These calculated values have been blurred a little, so none is exact.

System: the complex formed by As replacing N and Mg replacing Ga in GaN (remark: As_N–Mg_Ga can rearrange into a lower defect); functional: approximate DFT-r2SCAN; lowest energy found relative to the nearest pair (charge -1, 4.54 Å apart): about -0.1 eV.
With exchange and correlation described by approximate DFT-r2SCAN, the lowest energy found relative to the nearest pair (charge +2, 3.97 Å apart) for F on O's site next to F on O's site in anatase TiO2 (I41/amd) is about 0.1 eV.
Our approximate DFT-r2SCAN estimate of the lowest energy found relative to the nearest pair (charge -1, 4.7 Å apart) for the complex formed by Mg replacing Ga and N replacing As in GaAs is 1.07 eV.
The lowest energy found relative to the nearest pair (charge +1, 4.87 Å apart) obtained with approximate DFT-r2SCAN for the complex formed by N replacing O and a missing O atom in cubic Y<sub>2</sub>O<sub>3</sub> is about 0.4 eV.
For the lowest energy found relative to the nearest pair (charge +3, 3.75 Å apart) of the complex formed by Nb replacing Zr and a missing O atom in monoclinic ZrO<sub>2</sub>, approximate DFT-r2SCAN yields -0.16 eV.
Estimated lowest energy found relative to the nearest pair (charge +3, 4.73 Å apart) for the complex formed by La replacing Sr and a missing O atom in antiferrodistortive SrTiO<sub>3</sub> (remark: sensitive to the host's soft mode; the perfect host can distort, which the reference lacks) (approximate DFT-r2SCAN): 0.47 eV.
What does approximate DFT-r2SCAN give for the lowest energy found relative to the nearest pair (charge -2, 3.61 Å apart) of the complex formed by Mg replacing Si and a Si antisite on the C site in 4H-SiC (P6<sub>3</sub>mc)? -0.54 eV.
